Surrogate-model predictions

We ran estimated HSE06 hybrid DFT on interstitial titanium diffusion in zinc-blende ZnTe (F-43m) (net charge 0) and found that its migration barrier is 1.2 eV.